ML estimates for real and hypothetical materials.

formula; symmetry; system; method; remark; result
Ba3Pb2O6; I4/mmm; at 300 K; ML-r²SCAN+U; -; κL (isotopically pure) 1.5 W/(m·K)
Ru4InPb3O14; C2; neutral oxygen vacancy, O-rich; ML-DFT-r2SCAN; -; defect formation energy 0.7 eV
Rb3VO3Se; R3c; -; ML-DFT-r2SCAN; -; ion-clamped dielectric constant (r²SCAN) 2.9
BaCoGePd3F15; Cm; -; ML-DFT-r2SCAN; -; estimated energy band gap 0.7 eV
CoCrCe3P4O19; P-1; -; ML-r²SCAN+U; -; me* 35 m0
Zr3Ni3Li2O10; C2/c; -; ML-r²SCAN+U; -; G 62 GPa
SnAgSc; P6_3mc; scandium diffusion via vacancies, path: the easiest; ML-r²SCAN on a learned potential's paths; -; migration barrier 1.7 eV
zinc(0001)/molybdenum monocarbide (10−10) (tungsten carbide structure) stack; -; -; ML-r²SCAN+rVV10; this method failed a lab check; work of interfacial separation per unit area 2.0 J m⁻²
Gd2Ca2O5; Pbam; neutral O vacancy, O-rich; ML-DFT-r2SCAN; -; defect formation energy 6.6 eV
1L titanium trisulfide in contact with vanadium ditelluride; -; -; ML-r²SCAN+rVV10 with HSE06 band edges; this method failed a lab check; n-type SBH 0.4 eV
non-crystalline silicon magnesium boron oxynitride (Mg/(Si+Mg+B) = 0.26, B/(Si+Mg+B) = 0.19, N/(N+O) = 0.71); -; -; ML-DFT-r2SCAN; a learned potential made the glass; εs 8
iridium ditelluride/6H-SiC(0001) Schottky contact; -; -; ML-DFT-r2SCAN; -; interfacial energy 1.0 J m⁻²
Pnma barium disilicate (100) contacted by Pm-3n Nb3Au(100); -; -; ML-r²SCAN+rVV10 with HSE06 band edges; this method failed a lab check; n-type SBH 1.3 eV
CuAuAs2O6; C2/c; -; ML-DFT-HSE06; -; estimated energy band gap 1.7 eV
R-3c tellurium trioxide (0001)/Pnma nickel monosilicide (011) junction, fit 3; -; -; ML-r²SCAN+rVV10; this method failed a lab check; interface separation energy 4.8 J m⁻²
P-4m2 InGaAs2(100) [zincblende (110)]/P4mm lead titanate (210); -; -; ML-r²SCAN+rVV10 with HSE06 band edges; -; VBM of the film relative to the substrate 1.7 eV
AgAsS3; Aem2; -; ML-r²SCAN+rVV10; -; G 9 GPa
non-crystalline In0.14Si0.56Se0.3; -; -; ML-r²SCAN with HSE06's shift; "a learned potential made the glass; this method failed a lab check"; estimated optical band gap (Tauc) 1.1 eV
calcium metasilicate; P2_1/c; yttrium incorporated on the calcium sublattice, in the growth that favours it most; ML-r²SCAN with HSE06 band edges; further charges may be stable; energy of defect formation with the Fermi level at the gap centre -1.0 eV
HfLaSbO5; P4/mmm; at 300 K; ML-DFT-r2SCAN; -; κL (isotopically pure) 4 W/(m·K)
TlP3; C2/m; (20-1) surface; ML-DFT-r2SCAN; -; surface energy γ 0.2 J m⁻²
AgRhP2O7; C2/c; -; ML-DFT-r2SCAN; -; hole mass 4 m0
bilayer Sb4S3Se3; -; -; ML-r²SCAN+rVV10; this method failed a lab check; separation work 0.31 J m⁻²
SnZn3SN2O8; I4mm; -; ML-r²SCAN+rVV10; -; me* 1.6 m0